Estimated by a model fitted to DFT

When Te_O–V_O pair carrying total charge 0 in ZrO2 (space group P21/c) (monoclinic) is calculated with ML-estimated r2SCAN, the diffusion barrier is 3.04 eV.
When one H atom in an interstitial position in the first coordination shell of the Cl interstitial in theta-Al2O3 is calculated with ML-HSE06 (remark: shallow levels aren't counted), the E_C − ε(+1/0) is 3.64 eV.
When a Fe atom at an interstitial site beside substitutional As on the C sublattice in diamond (C) is calculated with ML-HSE06 (remark: shallow levels aren't counted), the transition level above valence band (+1/0) is 2.84 eV.
We ran ML-HSE06 on the nearest-neighbour pair of Zr occupying one Hf site and the Co interstitial in monoclinic HfO2 and found that its binding energy evaluated at the host's own trapped hole's level is 0.07 eV.
We ran ML-HSE06 on Sr on Ti's site next to a vacancy of Ti in anatase TiO2 (remark: shallow levels aren't counted) and found that its ε(0/-2) − E_V is 1.69 eV.
When S substituting for N paired with substitutional Se on the N sublattice in wurtzite AlN is calculated with estimated HSE06, the binding energy (positive if they attract) (Fermi level at mid-gap) is -0.5 eV.
When mobile interstitial Mo [0] in ZnO (wurtzite) is calculated with surrogate r2SCAN, the diffusion barrier is 1.17 eV.
When the Cd_Zr-Ta_Hf pair in HfZrO4 (space group Pc) (an ordered alloy) is calculated with ML-estimated HSE06 (remark: shallow levels aren't counted), the position of the +3/+2 level above the VBM is 0.25 eV.